Compound & Space group & Theory & Frequency of the highest phonon mode [1/cm] \\
\hline
Ba$_{11}$Sr$_{4}$CdO$_{16}$ & I4/mmm, tetragonal & ML-r2SCAN meta-GGA & 471 \\
PdTcBiO6 & C2/c & ML-r2SCAN meta-GGA & 742 \\
Li$_{2}$MgGe & P$\bar{4}$3m, cubic & ML-r2SCAN meta-GGA & 397 \\
YbGe$_{4}$ & C2/m, monoclinic & ML-r2SCAN meta-GGA & 256 \\
C$_{7}$H$_{7}$CaIO$_{6}$ & C2/c, monoclinic & ML-r2SCAN+rVV10 & 3474 \\
β-Dy$_{2}$B$_{4}$O$_{9}$ & - & ML-r2SCAN meta-GGA & 1393 \\
CaCd$_{4}$Se$_{5}$ & R3m, rhombohedral & ML-r2SCAN+rVV10 & 268 \\
Ba$_{2}$MgMnO$_{6}$ & I4/m, tetragonal & ML-r2SCAN meta-GGA & 664 \\
SrBiAgSe$_{2}$S & Cmcm, orthorhombic & ML-r2SCAN meta-GGA & 255 \\
PdAs$_{2}$O$_{7}$ & Pmc2$_{1}$, orthorhombic & ML-r2SCAN meta-GGA & 937 \\
LiCa$_{2}$I$_{2}$Cl$_{2}$F & P$\bar{1}$, triclinic & ML-r2SCAN+rVV10 & 428 \\
FeAl$_{2}$Sn$_{2}$ & C2/m, monoclinic & ML-r2SCAN meta-GGA & 339 \\
Mg$_{3}$Al$_{3}$In$_{4}$Re & P6$_{2}$22, hexagonal & ML-r2SCAN meta-GGA & 330 \\
Ba$_{3}$PSi$_{2}$O$_{9}$ & C2/m, monoclinic & ML-r2SCAN+U & 1154 \\
MnNb$_{4}$S$_{8}$ & P6$_{3}$/mmc, hexagonal & ML-r2SCAN meta-GGA & 410 \\
Li$_{2}$Mg$_{2}$O$_{3}$ & R$\bar{3}$m, rhombohedral & ML-r2SCAN meta-GGA & 763 \\